Predictions of a model fitted to DFT for possibly hypothetical materials (not simulated directly):

Calculations on a (111) slab of Rb3SbS3 (P213) with ML-r²SCAN+rVV10 yield a surface energy γ of 0.3 J m-2.
Calculations on the (100) surface of CaPd2Ag (I4/mmm) with ML-GGA-PBEsol yield a surface energy γ of 1.1 J m-2.
With ML-r²SCAN, we obtain for Hf2Th4AlSi2Bi3 (P3m1) a plasma frequency of 2.0 eV.
Calculations on KBa7Bi3Se3 (R3) with ML-r²SCAN yield a directionally averaged lattice thermal conductivity κl at 300 K for a monoisotopic composition (Peierls–Boltzmann equation, r2SCAN) of 0.8 W/m-K.
Calculations on BaCa6O17P4 (R-3m) with ML-HSE yield a clamped-ion dielectric permittivity ε(∞) of 2.8.
With ML-r²SCAN+rVV10 with HSE06 band edges, we obtain for Mg(0001) on KMgF3(110) (cubic perovskite structure) an n-type SBH of 2.3 eV.
Calculations on cesium sodium selenide (CsNaSe3) (Cmc21) with ML-r²SCAN+rVV10 yield a CBM effective mass of 0.5 m_e.
Calculations on the InGaAs2(100) [P-4m2] [zincblende (110)]/Sr2Ta2O7(010) [Cmcm] heterojunction with ML-r²SCAN+rVV10 with HSE06 band edges yield a valence band offset ΔEv (positive if lower in Sr2Ta2O7) of 3.8 eV.
With ML-HSE06 + spin-orbit coupling, we obtain for the MgSeTe (56.25% Te)–CdSeTe (6.25% Te) heterointerface grown on AlAs0.8125P0.1875(001) (remark: this method failed a lab check) a conduction band offset ΔEc (positive if lower in MgSe0.4375Te0.5625) of -1.0 eV.
Calculations on Ac2CuRhSe5 (Pnma) with ML-r²SCAN+rVV10 (remark: without LO-TO splitting) yield a highest-frequency Γ mode without LO–TO splitting of 241 cm^-1.
With ML-r²SCAN, we obtain for scandium vanadium carbide (Sc2VC3) (Immm) a resistivity ρ at 300 K of 39 μΩ·cm.
Calculations on a film of crystalline Hf3TiC4 on a-Al2O3 with ML-r²SCAN (remark: a learned potential made the glass) yield a work of separation W_sep without relaxation of 1.5 J m-2.
With ML-r²SCAN+rVV10, we obtain for RuAl(110) on NiGe(111) (MnP structure) (remark: this method failed a lab check) a W_sep of 3.3 J m-2.
With ML-r²SCAN+rVV10 with HSE06 band edges, we obtain for the SiGe(110) [F-43m]/CaSc2O4(100) [Pnma] heterojunction a valence band offset ΔEv (positive if lower in CaSc2O4) of 2.9 eV.
With ML-r²SCAN, we obtain for the Zn-Ni-Ir-Ru compound ZnNi7Ir16Ru8 (Cmmm) a formation enthalpy of 0.0 eV per atom.
Calculations on Li(110) [Im-3m] on FePt(101) [P4/mmm] with ML-r²SCAN+rVV10 (remark: this method failed a lab check) yield a W_sep of 2.4 J m-2.
Calculations on GaN(10-10) contacted by NbRh with ML-r²SCAN yield an energy per unit interface area of 1.1 J m-2.
Calculations on a dilute Zr impurity in molybdenum (Im-3m) with ML-r²SCAN yield a solution enthalpy referenced to the pure solute element of -0.2 eV.
With ML-r²SCAN+rVV10, we obtain for a (001) slab of barium cobalt silicide (BaCoSi) (P4/nmm) a WF of 2.5 eV.
Calculations on amorphous Ti oxynitride with 44% N with ML-r²SCAN+rVV10 (remark: a learned potential made the glass) yield a per-atom formation energy of -2.4 eV per atom.
Calculations on a neutral Cu vacancy in La2CuN2F2 (I4/mmm) (Cu-rich) with ML-r²SCAN yield an energy of formation of 0.6 eV.
With ML-r²SCAN, we obtain for palladium aluminum telluride (Pd8AlTe2) (C2/m) a predicted bandgap of 0.0 eV.
Calculations on amorphous Ga51Ta49 oxide with ML-r²SCAN+rVV10 (remark: a learned potential made the glass) yield a gravimetric density of 6.5 g/cm3.
With ML-r²SCAN, we obtain for melt-quenched amorphous Si-Ca-Zr-O (cation ratio Si:Ca:Zr = 39:35:26) (remark: a learned potential made the glass) a static relative permittivity of 11.
Calculations on a missing gold atom in AuHg3GaMg4Se9 (I-42m) with ML-DD-RSH-CAM (remark: further charges may be stable) yield an ε(0/1-) − Ev of 0.3 eV.
Calculations on terbium hafnium sulfide (Tb2HfS5) (Pnma) with ML-HSE06 with spin-orbit coupling where it matters, averaged at 300 K, over all directions yield an avg. mh* at the HSE06 level of 0.7 m_e.
Calculations on magnesium manganese chromium oxide (MgMn3CrO8) (Cm) with ML-r²SCAN+U (remark: without LO-TO splitting) yield a highest-frequency Γ mode without LO–TO splitting of 693 cm^-1.
Calculations on a dilute Al impurity in fcc gold with ML-r²SCAN yield a solution enthalpy referenced to the pure solute element of -0.8 eV.
With ML-r²SCAN, we obtain for a (10-10) slab of Ta-V-Mo compound Ta7VMo7 (P63/mcm) a ΔE_N* (r2SCAN) of -2.8 eV.
With ML-r²SCAN+rVV10, we obtain for WS2 monolayer in contact with Cu(100) an ideal work of separation (unrelaxed) of 0.9 J m-2.
Calculations on the Zr-Pd compound Zr6Pd5 (C2/m) with ML-r²SCAN, quasi-harmonic to first order yield a r²SCAN orientation-averaged coefficient of linear thermal expansion at 300 K of 9 ppm/°C.
Calculations on zirconium nickel gallium antimonide (Zr2Ni2GaSb) (I-42d) (T = 300 K) with ML-r²SCAN yield a lattice thermal conductivity without isotope scattering of 12 W/m-K.